Neural-network predictions for known or invented materials (not first-principles results)

Gd vacancy ($\mathrm{V_{Gd}}$) diffusion in AlFeGd$_{3}$S$_{7}$ in P6$_{3}$ (ion charge: 2, path: the easiest) was studied in ML-r2SCAN on a learned potential's paths, where its diffusion barrier equals 1.57 eV.
The (001) surface of Ba3Mn3W2O13 in Pma2 was studied in ML-DFT (r2SCAN), where its ionisation energy equals 3.78 eV.
Within ML-r2SCAN with HSE06's shift, amorphous B$_{29.2}$Al$_{6.8}$Y$_{4}$O$_{60}$ (remark: a learned potential made the glass; this method failed a lab check) is found to have an estimated optical band gap (Tauc) of 7.02 eV.
Within an ML model of the study of adsorption in HSE06+D4 (starting from r2SCAN's structures), gamma-orthorhombic B (011) is found to have a ΔE$_{ads}$(CO) at the HSE06-D4 level of -2.40 eV.